Machine-learning estimates, not calculations

At the estimated r2SCAN+rVV10 level, the Ag(001)/NaTaO3(010) interface (remark: this method failed a lab check: a work of adhesion's change between two substrates) shows an ideal work of separation of 0.57 J m-2.

At the estimated r2SCAN+rVV10 level, P63/mmc Dy(0001) on R-3m GaGeTe(0001) (remark: this method failed a lab check: work of separation) shows an ideal work of separation of 1.51 J m-2.

At the estimated r2SCAN+rVV10 level, Fd-3m LuIr2(110) on Fm-3m YH2(110) shows an ideal work of separation of 3.25 J m-2.

According to estimated r2SCAN+rVV10, Nb(110) on Pd2Si(11−21) (Fe2P structure) (remark: this method has passed no lab check, and failed one on pairs that react) has an ideal work of separation of 3.75 J m-2.

According to estimated r2SCAN+rVV10, the Y(0001)/ScPO4(100) interface (remark: this method failed a lab check: a work of adhesion's change between two substrates) has an ideal work of separation of 1.44 J m-2.

At the estimated r2SCAN+rVV10 level, TaO2(110) on top of WN(10-10) shows an ideal work of separation of 1.78 J m-2.

According to estimated r2SCAN+rVV10, La10Si8O3(10-10) on top of Mg(0001) has an ideal work of separation of 1.34 J m-2.

At the estimated r2SCAN+rVV10 level, fcc Co(100) on top of ZrTe(11-20) shows an ideal work of separation of 2.53 J m-2.

At the estimated r2SCAN+rVV10 level, Mo5Ge3(101) on top of MnS(100) (remark: this method failed a lab check: work of separation) shows an ideal work of separation of 1.65 J m-2.

At the estimated r2SCAN+rVV10 level, Pr2O2S(0001) on top of BiPO4(0001) shows an ideal work of separation of 1.08 J m-2.

At the estimated r2SCAN+rVV10 level, Al(100) on top of MnPd(101) shows an ideal work of separation of 3.3 J m-2.

According to estimated r2SCAN+rVV10, TiSe(10-10) on top of ZrRu(110) has an ideal work of separation of 2.34 J m-2.